Surrogate-model predictions

quartz-type GeO2, nearest-neighbour configuration of a single Li interstitial and the Ge monovacancy / estimated HSE06 / reaction energy gain for v_Ge(-4) + Li_i(+1) → v_Ge–Li_i(-3): 5.06 eV
HfZrO4 (Pc), substitutional Ta on the Hf site in the first coordination shell of one N atom in an interstitial position, an ordered alloy / ML-estimated HSE06 (remark: shallow levels aren't counted) / ε(-3/-4) − E_V: 5.29 eV
3C-SiC, single O interstitial directly beside an interstitial Co atom / ML-estimated HSE06 / reaction energy gain for Co_i(+1) + O_i(0) → Co_i–O_i(+1): 0.67 eV
cubic Y2O3, nearest-neighbor pair of antimony at an yttrium site and substitutional aluminum on the yttrium sublattice / estimated HSE06 / binding energy (positive if they attract) (Al_Y(0) + Sb_Y(+2) → Al_Y–Sb_Y(+2)): 0.55 eV
o-HfO2 (Pca21), Mg on Hf's site next to Mo on Hf's site / surrogate HSE06 (remark: shallow levels aren't counted) / energy of the -5/-6 transition below the conduction band bottom: 0.26 eV
CoSi2, P_Co bound to a nearest-neighbour Co vacancy, fluorite-type / ML-estimated r2SCAN / hopping barrier for long-range diffusion: 3.02 eV
wurtzite AlN, arsenic substituting for nitrogen paired with magnesium on the aluminum site / ML-estimated HSE06 / binding energy (positive if they attract) (As_N(+1) + Mg_Al(-1) → As_N–Mg_Al(0)): 0.9 eV
rutile SnO2, 1NN complex of the Mg_Sn substitutional defect with Se substituting for O / surrogate HSE06 (remark: shallow levels aren't counted) / position of the +4/+2 level above the VBM: 0.88 eV